Estimated by a model fitted to DFT

Q: What does ML-predicted HSE06 give for Al on Mg's site next to interstitial K in MgO (Fm-3m)?
A: The binding energy (positive if they attract) (Al_Mg(+1) + K_i(+1) → Al_Mg–K_i(+2)) is -0.31 eV.

Task: estimate the ML-estimated r²SCAN result for diffusion of the Nb_{Zr}-V_{Zr} complex in tetragonal zirconia (P4_2/nmc, No. 137) (q = -3).
Answer: migration barrier 3.39 eV

Q: What does surrogate HSE06 give for Ni on Ga's site next to W on Ga's site in zinc-blende GaSb (F-43m)?
A: The binding energy (positive if they attract) (Ni_Ga(-1) + W_Ga(0) → Ni_Ga–W_Ga(-1)) is 0.05 eV.

Task: estimate the ML-estimated HSE06 result for the Hf–Ta complex (Hf_{La}–Ta_{La}) in hexagonal lanthanum oxide (P-3m1, No. 164).
Answer: binding energy (positive if they attract) (Hf_La(-1) + Ta_La(-1) → Hf_La–Ta_La(-2)) 0.47 eV

Q: What does estimated HSE06 give for the Cd–Se complex (Cd_{W}–Se_{S}) in 2H-tungsten disulfide?
A: The binding energy (positive if they attract) (Cd_W(-3) + Se_S(0) → Cd_W–Se_S(-3)) is -0.04 eV.

Q: What does surrogate HSE06 give for the Pt–Sc complex (Pt_{Si}–Sc_{Si}) in diamond cubic silicon (remark: shallow levels aren't counted)?
A: The transition level above valence band (+1/0) is 0.49 eV.

Q: What does ML-estimated HSE06 give for W migration by the interstitial mechanism in HfO2 (P21/c) (monoclinic, charge +1)?
A: The migration barrier is 3.06 eV.

Task: estimate the estimated HSE06 result for Ag on Ga's site next to a vacancy of O in β-Ga2O3 (C2/m) (remark: shallow levels aren't counted).
Answer: transition level above valence band (+1/0) 1.12 eV

Task: estimate the surrogate r²SCAN result for interstitial P (P_{i}) diffusion in bulk 2H-molybdenum disulfide (P6_3/mmc, No. 194) (q = -1).
Answer: migration barrier 0.96 eV

Task: estimate the ML-HSE06 result for Ge on Si's site next to Pd on Si's site in zinc-blende SiGe (F-43m) (an ordered alloy) (remark: shallow levels aren't counted).
Answer: transition level below conduction band (0/-1) 0.58 eV

Q: What does ML-estimated r²SCAN give for vanadium migration by the interstitial mechanism in InP (F-43m) (zinc-blende, charge +3)?
A: The migration barrier is 1.44 eV.

Q: What does ML-predicted r²SCAN give for Fe migration by the vacancy mechanism in SnO2 (P42/mnm) (rutile, on Sn's site, paired with a vacancy of Sn, charge 0)?
A: The migration barrier is 3.29 eV.

Q: What does estimated HSE06 give for the Mg–W complex (Mg_{Hf}–W_{Zr}) in monoclinic ordered Hf0.5Zr0.5O2 (Pc, No. 7) (ordered arrangement of the alloy atoms) (remark: shallow levels aren't counted)?
A: The transition level above valence band (+2/0) is 0.79 eV.

Q: What does ML-predicted HSE06 give for I on C's site next to Ni on C's site in 4H-SiC (P63mc)?
A: The binding energy (positive if they attract) (Fermi level at mid-gap) is 1.24 eV.

Task: estimate the surrogate HSE06 result for the B–S complex (B_{Ge}–S_{O}) in rutile germanium dioxide (P4_2/mnm, No. 136).
Answer: binding energy (positive if they attract) (B_Ge(-1) + S_O(0) → B_Ge–S_O(-1)) 0.86 eV

Q: What does estimated r²SCAN give for interstitial K (K_{i}) diffusion in tetragonal tin monoxide (P4/nmm, No. 129) (q = +1)?
A: The migration barrier is 0.53 eV.

Task: estimate the estimated HSE06 result for the F–N complex (F_{As}–N_{As}) in zinc-blende gallium arsenide (remark: shallow levels aren't counted).
Answer: transition level above valence band (+2/+1) 0.65 eV

Task: estimate the surrogate HSE06 result for the Mg–Zn complex (Mg_{Al}–Zn_{Al}) in theta-alumina (remark: shallow levels aren't counted).
Answer: transition level above valence band (0/-1) 0.86 eV

Q: What does surrogate HSE06 give for interstitial Sr (Sr_{i}) diffusion in cuprite cuprous oxide (Pn-3m, No. 224) (q = +2)?
A: The migration barrier is 0.44 eV.

Q: What does estimated HSE06 give for the F–C complex (F_{O}–C_{i}) in ceria (CeO2) (Fm-3m, No. 225) (remark: shallow levels aren't counted)?
A: The transition level above valence band (+5/+3) is 2.18 eV.

Q: What does ML-HSE06 give for the Fe–Cu complex (Fe_{Ga}–Cu_{i}) in hexagonal gallium nitride?
A: The binding energy (positive if they attract) (Fe_Ga(0) + Cu_i(+1) → Fe_Ga–Cu_i(+1)) is 0.33 eV.

Q: What does estimated HSE06 give for the In–Fe complex (In_{Ti}–Fe_{i}) in anatase (titanium dioxide) (remark: shallow levels aren't counted)?
A: The transition level above valence band (+3/+2) is 0.62 eV.

Q: What does surrogate HSE06 give for the vacancy–Li complex (V_{N}–Li_{i}) in 2H-aluminum nitride?
A: The binding energy (positive if they attract) (between neutral defects) is 2.94 eV.

Q: What does ML-predicted HSE06 give for the C–Si complex (C_{O}–Si_{i}) in quartz (silica) (P3_221, No. 154) (remark: shallow levels aren't counted)?
A: The transition level above valence band (-1/-2) is 7.14 eV.